| Compound | Theory | Remark | Formation energy [eV/atom] |
|---|---|---|---|
| melt-quenched amorphous Pt₂₈Ge₁₃Te₅₉ (at.%) | ML-r²SCAN+D3 | a learned potential made the glass | -0.4 |
| amorphous Mg89Y11 oxide | ML-r²SCAN | a learned potential made the glass | -2.8 |
| melt-quenched amorphous Si₃₁Te₃₆Se₃₃ (at.%) | ML-r²SCAN+D3 | a learned potential made the glass | -0.2 |
| melt-quenched amorphous Al₂O₃–MgO–SiO₂ (37.9 mol% Al₂O₃, 46.9 mol% MgO, 15.2 mol% SiO₂) | ML-r²SCAN | a learned potential made the glass | -3.0 |